Estimated by a model fitted to DFT

Compound	Functional	Remark	Result
Sc(0001) coating on Pd2Si(0001)	ML-r2SCAN+rVV10	this method has passed no lab check, and failed one on pairs that react	work of interfacial separation per unit area 3.75 J/m2
hexagonal Ti(10-10) on top of tetragonal Y2BiO2(101)	ML-r2SCAN+rVV10	-	interface separation energy 2.69 J/m2